Surrogate-model predictions

ML-r2SCAN+rVV10 run on Y4C5(010)/hexagonal ZnS(10-10) interface (remark: this method failed a lab check: work of separation) finished: work of separation = 1.8 J/m²
ML-r2SCAN+rVV10 run on InGaO3(0001)/CdBr2(0001) [4H polytype] interface finished: work of separation = 0.2 J/m²
ML-r2SCAN+rVV10 run on cubic NbN(100)/PtGeSe(010) interface (remark: this method failed a lab check: work of separation) finished: work of separation = 1.6 J/m²
ML-r2SCAN+rVV10 run on TaGe2(10-11)/ZrSi2(010) interface finished: work of separation = 3.2 J/m²